According to ML-r2SCAN+U, V2Si4O11 (space group P-1) has a K0 of 80 GPa.

At the ML-DFT (r2SCAN) level, tetragonal lanthanum rhodium nitride (LaRhN) (space group P42/mmc, #131) shows a K0 of 141 GPa.

According to ML-r2SCAN+rVV10, orthorhombic RbK2InBi2 intermetallic (space group Ibam, #72) has a K0 of 15.0 GPa.

At the ML-r2SCAN+rVV10 level, trigonal As3TeSe2 (space group P-3m1, #164) shows a K0 of 37.1 GPa.

At the ML-r2SCAN+U level, hexagonal Ag2Mn(CO3)2 (space group P63/mmc, #194) shows a K0 of 95 GPa.

According to ML-DFT (r2SCAN), LaYMo2N6 (space group P42/mnm) has a K0 of 155 GPa.

According to ML-DFT (r2SCAN), orthorhombic Ni5Rh3 intermetallic (space group Cmmm, #65) has a K0 of 223 GPa.

At the ML-r2SCAN+rVV10 level, orthorhombic aluminum tetraoxycarbide (Al4CO4) (space group Cmc21, #36) shows a K0 of 136 GPa.